{"compound": "ErTl3", "space_group": "Pm-3m", "method": "ML-r2SCAN", "K/μ": 3.61}
{"compound": "MoTa", "space_group": "P-6m2", "method": "ML-r2SCAN", "vibrational free energy F_vib at T = 1000 K [meV atom⁻¹]": -379}